Approximate values from a learned model for known or invented materials (not simulated directly):

crystalline Nb3VN4 on amorphous ZrO2 by ML-r2SCAN (remark: a learned potential made the glass) -> unrelaxed work of adhesion 2.14 J m⁻²
Ba8CuAu3 [R-3m] by ML-r2SCAN+rVV10 -> modulus of rigidity 5.8 GPa
PbZrxTi1−xO3 (x = 0.5)/KxNa1−xNbO3 (x = 0.5) interface, (001) orientation, at the in-plane lattice constant of Ba0.5Pb0.5Zr0.5Ge0.5O3 by an ML model of a dielectric-dependent hybrid + SOC (remark: this method failed a lab check) -> VBO (PbZr0.5Ti0.5O3 − K0.5Na0.5NbO3) 0.69 eV
VCrP [P-1], (010) surface plane by ML-r2SCAN -> Ead of O using r²SCAN -1.76 eV
1L SnS2 in contact with HfTe2 by ML-r2SCAN+rVV10 -> rigid work of separation 0.21 J m⁻²
Ga2O3-SnO2-SiO2-GeO2 glass (29 mol% Ga2O3, 23.2 mol% SiO2 and 12.9 mol% GeO2, balance SnO2) by ML-r2SCAN+rVV10 (remark: a learned potential made the glass) -> tensile modulus 101 GPa
GaAs/AlAs1−xPx (x = 0.125) interface, (001) orientation, at the in-plane lattice constant of InP by ML-HSE06 + SOC (remark: this method failed a lab check) -> VBO (GaAs − AlAs0.875P0.125) 0.60 eV
Ti2InO [P63/mmc] by ML-r2SCAN, quasi-harmonic to first order -> direction-averaged linear expansion coefficient αL(300 K) computed with the r2SCAN functional 10.3 ppm/°C
amorphous Si83Mg17 oxynitride with 37% N by ML-r2SCAN (remark: a learned potential made the glass) -> energy of formation -2.14 eV per atom
Sr3Ca3Ga12Bi4Pd2 [Amm2] by ML-r2SCAN -> unscreened plasma frequency 3.06 eV
NbAl3SiSn5Rh [I4mm], (110) surface plane by ML-RPBE -> ΔE_ads(CO) at the RPBE level -1.28 eV
bilayer GeS by ML-r2SCAN+rVV10 (remark: this method failed a lab check) -> ideal work of separation 0.461 J m⁻²